Surrogate-model predictions for known or invented materials

At the ML-r²SCAN with HSE06 band edges level, H at an interstitial site (Hᵢ) in Ag₃PS₄ in Pmn2₁ (at the chemical potential limit most favorable to the defect) (remark: further charges may be stable) shows a defect formation enthalpy with the Fermi energy at midgap of 1.55 eV.

According to ML-DFT (r2SCAN), SnTiIr₂(211) in Fm3̄m has a vacuum work function of 4.25 eV.

According to ML-PBEsol with spin–orbit coupling, RhTiSb in P4/nmm has an electrical resistivity at 300 K of 69 micro-ohm cm.

According to ML-DFT (r2SCAN), glassy nickel-yttrium-boron (64 at.% Ni, 17 at.% Y and 19 at.% B) (remark: a learned potential made the glass; the modulus is about 15% above a fully relaxed glass's) has an elastic modulus (E) of 105 GPa.